Neural-network predictions for real and hypothetical materials.

ML-r²SCAN+rVV10 run on 88.3ZrO₂-11.7La₂O₃ glass (mol%) (remark: a learned potential made the glass) finished: volumetric mass density = 5.67 g cm⁻³
ML-r²SCAN+rVV10 run on Si₀.₈₅Nb₀.₁₅O₁.₅₈₇N₀.₃₂₅ glass (remark: a learned potential made the glass) finished: volumetric mass density = 2.78 g cm⁻³